Estimated by a model fitted to DFT

monoclinic HfO2, Be on Hf's site next to I on O's site
functional: ML-predicted HSE06
stabilization energy of the pair in Be_Hf(-2) + I_O(+1) → Be_Hf–I_O(-1): 2.73 eV